ZnNiF6 in R-3, Mn on Ni's site by ML-r²SCAN with HSE06 band edges (remark: further charges may be stable) -> donor level (+/0) above E<sub>v</sub> 1.7 eV
monoclinic In<sub>2</sub>O<sub>5</sub>Sr<sub>2</sub> in C2/m, point defect La<sub>Sr</sub> by ML-r²SCAN with HSE06 band edges (remark: further charges may be stable) -> donor level (+/0) above E<sub>v</sub> 3.0 eV
triclinic Cl<sub>4</sub>Mo<sub>2</sub>Ru in P-1, point defect O<sub>Cl</sub> by ML-DFT-HSE06 (remark: further charges may be stable) -> donor level (+/0) above E<sub>v</sub> 0.2 eV
tetragonal lanthanum oxytelluride (La<sub>2</sub>O<sub>2</sub>Te) in I4/mmm, point defect Rh<sub>La</sub> by ML-r²SCAN with HSE06 band edges (remark: further charges may be stable) -> donor level (+/0) above E<sub>v</sub> 0.2 eV
tetragonal MnO<sub>5</sub>Zn<sub>4</sub> in I-4m2, point defect V<sub>O</sub> by ML-DD-RSH-CAM (remark: further charges may be stable) -> donor level (+/0) above E<sub>v</sub> 2.1 eV
tetragonal AgInMg<sub>2</sub>Se<sub>4</sub> in I-42m, point defect Sc<sub>Mg</sub> by ML-r²SCAN+rVV10 with HSE06 band edges (remark: further charges may be stable) -> donor level (+/0) above E<sub>v</sub> 2.1 eV
monoclinic Cu<sub>2</sub>Ga<sub>2</sub>STe<sub>3</sub> in C2, point defect Sc<sub>Cu</sub> by ML-DD-RSH-CAM (remark: further charges may be stable) -> donor level (+/0) above E<sub>v</sub> 1.4 eV
ZnBe3Se4 in P-43m, Fe on Zn's site by ML-DFT-HSE06 (remark: further charges may be stable) -> donor level (+/0) above E<sub>v</sub> 0.5 eV
tetragonal yttrium niobate (YNbO<sub>4</sub>) in I4<sub>1</sub>/a, point defect Nb<sub>i</sub> by ML-r²SCAN with HSE06 band edges (remark: further charges may be stable) -> donor level (+/0) above E<sub>v</sub> 4.2 eV
orthorhombic PbRb<sub>2</sub>Te<sub>2</sub> in Ibam, point defect Dy<sub>Rb</sub> by ML-DD-RSH-CAM (remark: further charges may be stable; 4f levels left out) -> donor level (+/0) above E<sub>v</sub> 2.0 eV
LiAc3Ti2O9 in P-3m1, Nb on Ti's site by ML-DFT-HSE06 (remark: further charges may be stable) -> donor level (+/0) above E<sub>v</sub> 3.9 eV
orthorhombic Be<sub>9</sub>C<sub>3</sub>N<sub>2</sub> in Pnnm, point defect Sn<sub>C</sub> by ML-DFT-HSE06 (remark: further charges may be stable) -> donor level (+/0) above E<sub>v</sub> 0.7 eV
SmScSeS2 in Pna21, Zr on Sc's site by ML-DFT-HSE06 (remark: further charges may be stable; 4f levels left out) -> donor level (+/0) above E<sub>v</sub> 2.0 eV
monoclinic Ga<sub>2</sub>P<sub>4</sub>Sr<sub>3</sub> in C2/c, substitutional vanadium on the strontium site by ML-r²SCAN with HSE06 band edges (remark: further charges may be stable) -> donor level (+/0) above E<sub>v</sub> 0.5 eV
monoclinic strontium orthogermanate (Sr<sub>2</sub>GeO<sub>4</sub>) in P2<sub>1</sub>/c, point defect O<sub>i</sub> by ML-r²SCAN with HSE06 band edges (remark: further charges may be stable) -> donor level (+/0) above E<sub>v</sub> 1.2 eV
rhombohedral CGaGeN in R3m, point defect N<sub>i</sub> by ML-r²SCAN with HSE06 band edges (remark: further charges may be stable) -> donor level (+/0) above E<sub>v</sub> 1.3 eV